Approximate values from a learned model for possibly hypothetical materials (not first-principles results):

With ML-DFT-r2SCAN, we obtain for RbAlTe₂ [I4₁/a] an estimated band-gap energy of 2.7 eV. Calculations on Gd₃Si₅ on N-terminated diamond(100) with ML-DFT-r2SCAN yield an interfacial energy γ of 2.0 J m⁻². Calculations on body-centered cubic Nb(110) on a monoclinic Cu₂GeSe₃(010) substrate with ML-r2SCAN+rVV10 (remark: this method failed a lab check) yield a work of separation per unit area of 2.9 J m⁻². With ML-r2SCAN+rVV10, we obtain for TlBa₂F₅ [R3m] an electron effective mass m* of 1.0 m_0. With ML-DFT-r2SCAN, we obtain for amorphous SiO2/HfO2 with an oxide layer of 50% V and 50% Pa (remark: a learned potential made the glass; this method failed a lab check; the HfO2 is largely crystalline) a Vth shift of -0.26 V. With ML-r2SCAN with HSE06 band edges, we obtain for Fe₃Ge on AlN(101̄0) (remark: this method failed a lab check) a Schottky barrier Φn of 2.7 eV. Calculations on Sc₇In₉O₁₅ [R3̄] with ML-DFT-r2SCAN yield a bulk modulus K of 68 GPa. With ML-DFT-r2SCAN, we obtain for Ca₂PdNi₃Sn₄ [P4̄m2] a plasma energy of 4.8 eV.